Estimates for ideal, clean interfaces

Q: What does surrogate r²SCAN+rVV10 give for tetragonal Ti2N(110) on a tetragonal Hf5Te4(110) substrate?
A: The interface separation energy is 2.2 J/m².

Q: What does surrogate r²SCAN+rVV10 give for trigonal CaMg2As2(0001) on a tetragonal Cs2HgO2(101) substrate?
A: The interface separation energy is 0.8 J/m².

Q: What does surrogate r²SCAN+rVV10 give for cubic TiRu(110) on a tetragonal AgInSe2(101) substrate (remark: this method failed a lab check: work of separation)?
A: The interface separation energy is 2.4 J/m².

Task: estimate the surrogate r²SCAN+rVV10 result for Pnma HfSi(210) on Pm-3m LaSn3(110).
Answer: interface separation energy 1.6 J/m²

Task: estimate the surrogate r²SCAN+rVV10 result for the interface between RuAl(110) and LiGaO2(010) (β-NaFeO2 structure) (remark: this method failed a lab check: a work of adhesion's change between two substrates).
Answer: work of interfacial separation per unit area 1.9 J/m²

Task: estimate the surrogate r²SCAN+rVV10 result for cubic TiRu(100) on an orthorhombic Ag2BaSnS4(001) substrate (remark: this method failed a lab check: work of separation).
Answer: interface separation energy 2.8 J/m²

Q: What does surrogate r²SCAN+rVV10 give for P63/mcm Zr5Ge3(10-10) on R-3m PdCoO2(0001)?
A: The interface separation energy is 5.6 J/m².

Task: estimate the surrogate r²SCAN+rVV10 result for Fm-3m Co2MnSi(110) on Fm-3m Rh(100).
Answer: interface separation energy 4.8 J/m²

Q: What does surrogate r²SCAN+rVV10 give for cubic CoAl(110) on a trigonal Ag2F(01-11) substrate?
A: The interface separation energy is 2.2 J/m².

Q: What does surrogate r²SCAN+rVV10 give for tetragonal Mo2B(101) on a rhombohedral MoS2(0001) substrate (remark: this method failed a lab check: work of separation)?
A: The interface separation energy is 1.5 J/m².

Task: estimate the surrogate r²SCAN+rVV10 result for fcc Au(100) on an orthorhombic CaH2(001) substrate (remark: this method failed a lab check: work of separation).
Answer: interface separation energy 1.2 J/m²

Task: estimate the surrogate r²SCAN+rVV10 result for bcc Cr(110) on an orthorhombic P2O5(100) substrate (remark: this method failed a lab check: work of separation).
Answer: interface separation energy 0.4 J/m²